Predictions of a model fitted to DFT for known or invented materials (not simulated directly):

We ran ML-r2SCAN+U on a single Fe ↔ Sb site swap in Ni2FeSbO6 (space group P-1) (charge: 0) and found that its defect formation energy E_form of a closely spaced antisite pair is 1.09 eV.

When ZrTa2O7 (space group Pnma) (temperature: 300) is calculated with ML-r2SCAN, the average lattice thermal conductivity κ_L at 300 K without isotope scattering (Boltzmann transport equation, r2SCAN) is 5.8 W m⁻¹ K⁻¹.